Surrogate-model predictions

TiN (001) in contact with PdCoO2 (01−12) (delafossite structure) | ML-estimated r2SCAN+rVV10 (remark: this method has passed no lab check, and failed one on pairs that react) | interfacial cleavage energy: 1.81 J/m^2
fcc Pd (100) on perovskite CaSnO3 (010) | ML-estimated r2SCAN+rVV10 (remark: this method failed a lab check: work of separation) | work of separation (WoS): 1.89 J/m^2
orthorhombic antiperovskite Ba3GeO (010) on ferroelectric orthorhombic ZrO2 (110) | ML-estimated r2SCAN+rVV10 | work of separation (WoS): 1.38 J/m^2
Li (110) in contact with MoN-terminated MoN (11−20) (δ-MoN structure) | ML-estimated r2SCAN+rVV10 (remark: this method has passed no lab check, and failed one on pairs that react) | interfacial cleavage energy: 2.4 J/m^2
Pm-3m VTc(110) on I-4 Ni3P(110) | ML-estimated r2SCAN+rVV10 | work of separation (WoS): 4.05 J/m^2
orthorhombic FeP2 (101) on orthorhombic K2PtS2 (011) | ML-estimated r2SCAN+rVV10 | work of separation (WoS): 0.52 J/m^2
hexagonal Pd2Si (0001) on fluorite-type PtIn2 (110) | ML-estimated r2SCAN+rVV10 | work of separation (WoS): 2.39 J/m^2
monoclinic Pt3Si (11-1) on CsCl-type ThTe (111) | ML-estimated r2SCAN+rVV10 | work of separation (WoS): 4.58 J/m^2
I4/mcm Fe2B(211) on I-42d AgAlSe2(110) | ML-estimated r2SCAN+rVV10 (remark: this method failed a lab check: work of separation) | work of separation (WoS): 1.44 J/m^2
monoclinic HfTe3 (001) on B2 YAg (100) | ML-estimated r2SCAN+rVV10 | work of separation (WoS): 2.3 J/m^2
rhombohedral RbNdO2 (10-14) on tetragonal ZnGa2S4 (100) | ML-estimated r2SCAN+rVV10 | work of separation (WoS): 0.64 J/m^2
Pm-3m TlBr(110) on Pm-3m KZnF3(110) | ML-estimated r2SCAN+rVV10 | work of separation (WoS): 0.64 J/m^2
rock-salt ThP (100) on orthorhombic FeSe2 (101) | ML-estimated r2SCAN+rVV10 (remark: this method failed a lab check: work of separation) | work of separation (WoS): 1.3 J/m^2
Chevrel-phase Mo3Te4 (10-11) on TiSi2 (010) [Cmcm] | ML-estimated r2SCAN+rVV10 | work of separation (WoS): 1.68 J/m^2
orthorhombic Zr2Se (010) on orthorhombic Nb3B4 (101) | ML-estimated r2SCAN+rVV10 | work of separation (WoS): 3.91 J/m^2
chalcopyrite CuAlTe2 (001) on orthorhombic YF3 (010) | ML-estimated r2SCAN+rVV10 | work of separation (WoS): 0.21 J/m^2
hexagonal YGa2 (0001) on anti-ThCr2Si2-type La2BiO2 (101) | ML-estimated r2SCAN+rVV10 | work of separation (WoS): 2.12 J/m^2
hexagonal CaIn2P2 (0001) on monoclinic ZnSiO3 (100) | ML-estimated r2SCAN+rVV10 | work of separation (WoS): 1.21 J/m^2
bcc Na (110) on hexagonal NbSe2 (0001) | ML-estimated r2SCAN+rVV10 | work of separation (WoS): 1.45 J/m^2
P63/mmc MoSe2(0001) on Pnma LaLuO3(100) | ML-estimated r2SCAN+rVV10 | work of separation (WoS): 0.47 J/m^2
cubic ZrC (100) on hexagonal WC (10-11) | ML-estimated r2SCAN+rVV10 | work of separation (WoS): 3.26 J/m^2
Pm-3m YPt3(111) on P63/mmc Ti2AlN(0001) | ML-estimated r2SCAN+rVV10 | work of separation (WoS): 5.2 J/m^2
fcc Cu (110) on orthorhombic TiGe2 (010) | ML-estimated r2SCAN+rVV10 | work of separation (WoS): 2.39 J/m^2
cubic GaSb (110) on cubic CsF (100) | ML-estimated r2SCAN+rVV10 | work of separation (WoS): 0.18 J/m^2
Fm-3m Rb2Se(110) on I4/mmm Bi2O2Se(103) | ML-estimated r2SCAN+rVV10 | work of separation (WoS): 0.55 J/m^2
tetragonal TiGa3 (001) on tetragonal Co2B (211) | ML-estimated r2SCAN+rVV10 | work of separation (WoS): 3.85 J/m^2
tetragonal Zr3Te (110) on monoclinic SrGa4O7 (110) | ML-estimated r2SCAN+rVV10 (remark: this method failed a lab check: work of separation) | work of separation (WoS): 2.62 J/m^2
trigonal Ni2In3 (0001) on orthorhombic ZrSi (010) | ML-estimated r2SCAN+rVV10 | work of separation (WoS): 1.8 J/m^2
R-3m HgIn(01-12) on P21/c MoO2(010) | ML-estimated r2SCAN+rVV10 | work of separation (WoS): 0.89 J/m^2
orthorhombic IrSi (011) on hexagonal NbAu2 (10-10) | ML-estimated r2SCAN+rVV10 | work of separation (WoS): 3.94 J/m^2
β-PbF2 (111) on rhombohedral CdCN2 (01-12) | ML-estimated r2SCAN+rVV10 | work of separation (WoS): 0.63 J/m^2
C15 LuIr2 (110) on cubic Nb3Al2C (110) | ML-estimated r2SCAN+rVV10 | work of separation (WoS): 5.18 J/m^2